Machine-learning estimates, not calculations

Calculations on the Hf_C–B_C pair in 4H-silicon carbide [P6_3mc, hexagonal] with ML-estimated HSE06 yield a binding energy (positive if they attract) (between neutral defects) of 1.65 eV. Calculations on the O_i–Li_Al pair in corundum (alumina) with ML-predicted HSE06 yield a binding energy (positive if they attract) (Li_Al(-1) + O_i(+1) → Li_Al–O_i(0)) of 2.12 eV.